Task: estimate the ML-r2SCAN meta-GGA result for Ag2UO4 (I-42m).
Answer: static dielectric constant ε0 16

Task: estimate the ML-r2SCAN+rVV10 and HSE06 result for Ag2In2SnS6 (C2/m, #12).
Answer: static dielectric constant ε0 14

Q: What does ML-r2SCAN0 give for LiAg7Ga8O16 (P1)?
A: The static dielectric constant ε0 is 9.

Task: estimate the ML-r2SCAN+U and HSE06 result for Mg5ZnO6 (C2/m, #12).
Answer: static dielectric constant ε0 12

Task: estimate the ML-PBEsol+U result for BiGaO3 (R3c, #161).
Answer: static dielectric constant ε0 44

Task: estimate the ML-r2SCAN meta-GGA result for K2CaTiF8 (Amm2, #38).
Answer: static dielectric constant ε0 7

Task: estimate the ML-r2SCAN meta-GGA result for RbBi(SO4)2 (R-3, #148).
Answer: static dielectric constant ε0 12

Q: What does ML-r2SCAN and r2SCAN+rVV10 give for YbBr2 (Pnnm)?
A: The static dielectric constant ε0 is 7.

Task: estimate the ML-r2SCAN+U and HSE06 result for NiMnF3·2H2O (Pcca, #54).
Answer: static dielectric constant ε0 6.1

Q: What does ML-r2SCAN and HSE06 give for Sm2Cu(SO4)2(HfO3)2 (R-3m, #166)?
A: The static dielectric constant ε0 is 12.

Task: estimate the ML-r2SCAN meta-GGA result for Cs2Rb3IO6 (C2/m).
Answer: static dielectric constant ε0 10

Task: estimate the ML-r2SCAN and HSE06 result for Bi3MnCrS7 (P63).
Answer: static dielectric constant ε0 33

Q: What does ML-r2SCAN meta-GGA give for Mg2SnO4 (Cmc21)?
A: The static dielectric constant ε0 is 14.

Task: estimate the ML-HSE06 hybrid DFT result for Rb3Ba2PaO6 (C2/c, #15).
Answer: static dielectric constant ε0 16

Q: What does ML-r2SCAN+rVV10 and HSE06 give for SrLaAuSeS2 (Cmcm, #63)?
A: The static dielectric constant ε0 is 16.

Task: estimate the ML-r2SCAN meta-GGA result for Mg2TiSnO6 (R3, #146).
Answer: static dielectric constant ε0 17